Estimates, from a fitted model

For each compound: ML-estimated Debye temperature θ_D [K]; ML-estimated rigidity modulus [GPa]; ML-estimated thermal conductivity k [W/(m K)]
Zr0.9Mo0.1, 220, 31.0, 10
MoO (molybdenum monoxide), 490, 97, 28
SrAl0.92Ga0.08Ge, 260, 34.1, 11
TbErB4, 610, 142, 34
BaCu2Bi2, 180, 20.5, 13
BaLiAs, 260, 26.8, 2.0
Ti3InSiN, 490, 93, 6.9
LaSi3Ni, 440, 71, 26
Ba0.31Sr0.69Pb3, 130, 17.1, 14
SrIrAl2, 250, 37.3, 19
LaNi2GeAs, 330, 51, 15
Al4Bi3O10, 420, 67, 3.6
KGeNb2, 230, 24.8, 14
Pt15Ir2S15, 240, 43.1, 9
Er2Cr2Al3, 350, 55, 4.3
CaRu4Pb3O12, 380, 68, 2.0
SrWSe4, 160, 12.2, 1.3
PrGa2Si2, 330, 42.0, 28
HoAuP, 250, 48.4, 2.3
Pr2Be2SiO7, 550, 78, 3.1
Ba6SeO5, 240, 28.1, 1.7
YNi2Sn, 290, 35.9, 12
Ge0.335Hf0.335Se2, 200, 17.6, 1.3
InZrSb, 260, 44.8, 15